Ta3Cu4Mg (P4/mmm) | ML-r2SCAN meta-GGA | transport spin polarization: -1 %
VCoFe5 (P4/mmm) | ML-r2SCAN meta-GGA | transport spin polarization: 32 %
Sc2TaMo2 (R-3m) | ML-r2SCAN meta-GGA | transport spin polarization: 3 %
BeNb2Fe5 (I4/mmm) | ML-r2SCAN meta-GGA | transport spin polarization: 13 %
CrNi4Zn3 (P4/mmm) | ML-r2SCAN meta-GGA | transport spin polarization: -2 %
V5Mo4Mn (P4/mmm) | ML-r2SCAN meta-GGA | transport spin polarization: -10 %
Hf2ZrNb4Co4Ge7 (Pmmm) | ML-r2SCAN meta-GGA | transport spin polarization: 5 %
Ti6CoSb2 (P-62m) | ML-r2SCAN meta-GGA | transport spin polarization: 15 %
ZrTa2Cu27Te6Se20 (P-3m1) | ML-r²SCAN+rVV10 | transport spin polarization: -2 %
Hf3AuFe8 (R3m) | ML-r2SCAN meta-GGA | transport spin polarization: 42 %
Zr2NiSi2 (C2/m) | ML-r2SCAN meta-GGA | transport spin polarization: 14 %
Mo6Rh2Au (I4/mmm) | ML-r2SCAN meta-GGA | transport spin polarization: 0 %